Rough figures, taken from calculations and perturbed at random

Calculations on a complex of nitrogen in place of one oxygen atom and titanium substituting for hafnium in HfZrO4 (Pc) (an ordered alloy) with approximate HSE06 yield a binding energy of the pair in charge state +3 of 1.08 eV.
With approximate HSE06, we obtain for As on Si's site next to Sc on Si's site in 4H-SiC (P63mc) an equilibrium binding energy at the valence band's top of 0.22 eV.